Machine-learning estimates, not calculations

* Ru (101̄1) [P6₃/mmc]/TaRu (110) [P4/mmm]: ML-estimated r²SCAN+rVV10 ideal work of separation (W_sep) 5.8 J/m^2
* Al (111) [Fm3̄m]/TiW (110) [Fd3̄m] [bcc (110)]: ML-estimated r²SCAN+rVV10 ideal work of separation (W_sep) 3.9 J/m^2
* Nb₂Se (001) [C2/m]/ZnSnF₆ (011̄2) [R3̄]: ML-estimated r²SCAN+rVV10 (remark: this method failed a lab check: work of separation) ideal work of separation (W_sep) 0.7 J/m^2
* Ag (110) [Fm3̄m]/Cs₂SnCl₆ (100) [Fm3̄m]: ML-estimated r²SCAN+rVV10 (remark: this method failed a lab check: work of separation) ideal work of separation (W_sep) 0.3 J/m^2
* NbGe₂ (0001) [P6₂22]/LiAlSi (110) [F4̄3m]: ML-estimated r²SCAN+rVV10 (remark: this method failed a lab check: work of separation) ideal work of separation (W_sep) 1.9 J/m^2
* P6/mmm ThNi2(10-11) on P6/mmm NbAu2(10-10): ML-estimated r²SCAN+rVV10 ideal work of separation (W_sep) 3.8 J/m^2
* Sr₂ZnN₂ (001) [I4/mmm]/MgGeN₂ (010) [Pna2₁]: ML-estimated r²SCAN+rVV10 ideal work of separation (W_sep) 1.9 J/m^2
* ScB₂ (101̄1) [P6/mmm]/Cr (100) [Im3̄m]: ML-estimated r²SCAN+rVV10 ideal work of separation (W_sep) 3.5 J/m^2
* Sb (0001) [R3̄m]/MgSiN₂ (010) [Pna2₁]: ML-estimated r²SCAN+rVV10 (remark: this method failed a lab check: work of separation) ideal work of separation (W_sep) 0.5 J/m^2
* NbAs₂ (001) [C2/m]/SrZrN₂ (101̄4) [R3̄m]: ML-estimated r²SCAN+rVV10 (remark: this method failed a lab check: work of separation) ideal work of separation (W_sep) 1.6 J/m^2
* P212121 KAs(001) on Pn-3m Ag2O(100): ML-estimated r²SCAN+rVV10 ideal work of separation (W_sep) 1.5 J/m^2
* ZnS (110) [F4̄3m]/TaRuSb (110) [F4̄3m]: ML-estimated r²SCAN+rVV10 ideal work of separation (W_sep) 1.4 J/m^2
* CoCr₂O₄ (111) [Fd3̄m]/BiTaO₄ (010) [Pnna]: ML-estimated r²SCAN+rVV10 ideal work of separation (W_sep) 1.3 J/m^2
* Fm-3m La(111) on R-3m CaCN2(01-12): ML-estimated r²SCAN+rVV10 (remark: this method failed a lab check: work of separation) ideal work of separation (W_sep) 0.8 J/m^2
* Pm-3m YZn(110) on Fm-3m LaTe(100): ML-estimated r²SCAN+rVV10 ideal work of separation (W_sep) 1.2 J/m^2
* Pm-3n V3Ge(100) on P63/mmc PtSn(10-11): ML-estimated r²SCAN+rVV10 ideal work of separation (W_sep) 3.4 J/m^2